Surrogate-model predictions

## Pm-3m PdCu3(100) on Fm-3m CaS(100)
ML-estimated r2SCAN+rVV10 results
remark: this method failed a lab check: work of separation
work of separation: 1.13 J/m²

## Pm3̄m MgPd (110)/Fd3̄m SrPd₂ (110) junction
ML-estimated r2SCAN+rVV10 results
work of separation: 2.29 J/m²

## Fm3̄m Ca (110)/Pmmn RuB₂ (110) junction
ML-estimated r2SCAN+rVV10 results
work of separation: 2.72 J/m²

## P6₃/mmc NiAs (101̄0)/R3̄m PdCoO₂ (011̄2) junction
ML-estimated r2SCAN+rVV10 results
work of separation: 1.29 J/m²

## Fm-3m Au(111) on P213 PtAl(110)
ML-estimated r2SCAN+rVV10 results
work of separation: 2.57 J/m²

## BaSO₄ (100)/Pd (111) interface
ML-estimated r2SCAN+rVV10 results
remark: this method failed a lab check: a work of adhesion's change between two substrates
work of separation: 0.59 J/m²

## I4/m Nb₅Se₄ (110)/Fd3̄m ScNi₂ (100) junction
ML-estimated r2SCAN+rVV10 results
work of separation: 2.04 J/m²

## P4/mmm NbIr (101)/C2/c Cu₆Sn₅ (001) junction
ML-estimated r2SCAN+rVV10 results
work of separation: 2.87 J/m²

## P6̄m2 ZrTe (101̄1)/I4₁/amd HfSiO₄ (101) junction
ML-estimated r2SCAN+rVV10 results
remark: this method failed a lab check: work of separation
work of separation: 1.8 J/m²

## Pm3̄n Mo₃Ga (110)/Pm3̄m CsPbBr₃ (110) junction
ML-estimated r2SCAN+rVV10 results
remark: this method failed a lab check: work of separation
work of separation: 1.43 J/m²

## P6₃/mmc MnSb (101̄0)/Fd3̄m Mg₂GeO₄ (110) junction
ML-estimated r2SCAN+rVV10 results
remark: this method failed a lab check: work of separation
work of separation: 1.65 J/m²

## C2/m CuAl (001)/P4̄3m Cu₃TaTe₄ (110) junction
ML-estimated r2SCAN+rVV10 results
remark: this method failed a lab check: work of separation
work of separation: 1.18 J/m²

## Pm3̄m VTc (111)/P6₃/mmc Os (0001) junction
ML-estimated r2SCAN+rVV10 results
work of separation: 5.4 J/m²

## Fd3̄m LaPt₂ (111)/I4/mcm Pt₃Ge (101) junction
ML-estimated r2SCAN+rVV10 results
work of separation: 3.69 J/m²

## Fm3̄m SrO (100)/Im3̄ IrAs₃ (100) junction
ML-estimated r2SCAN+rVV10 results
work of separation: 0.73 J/m²

## P4₂/mnm TaO₂ (100)/C2/c Cu₆Sn₅ (100) junction
ML-estimated r2SCAN+rVV10 results
work of separation: 0.62 J/m²

## P3̄m1 ZrTe₂ (0001)/Pnnm Pd₂B (110) junction
ML-estimated r2SCAN+rVV10 results
work of separation: 1.11 J/m²

## P6₄22 TaSi₂ (101̄1)/I4/mcm Nb₅Si₃ (110) junction
ML-estimated r2SCAN+rVV10 results
work of separation: 3.97 J/m²

## Pnnm PtGe2(110) on Pm-3m TmTl(110)
ML-estimated r2SCAN+rVV10 results
work of separation: 2.11 J/m²

## R3̄m Pt₃Te₄ (0001)/Fm3̄m CaF₂ (111) junction
ML-estimated r2SCAN+rVV10 results
remark: this method failed a lab check: work of separation
work of separation: 0.33 J/m²

## P6₃/mmc Ti (101̄1)/I4/mcm Ir₃Si (001) junction
ML-estimated r2SCAN+rVV10 results
work of separation: 6.53 J/m²

## P6₃/mmc Ti₂GaC (0001)/I4/mcm Zr₂Ni (101) junction
ML-estimated r2SCAN+rVV10 results
work of separation: 3.7 J/m²

## Cmcm ZrGe₂ (010)/I4̄2m Ag₂ZnSnS₄ (001) junction
ML-estimated r2SCAN+rVV10 results
remark: this method failed a lab check: work of separation
work of separation: 1.59 J/m²

## P6̄2m TaN (112̄0)/I4/mmm Y₂BiO₂ (103) junction
ML-estimated r2SCAN+rVV10 results
work of separation: 1.62 J/m²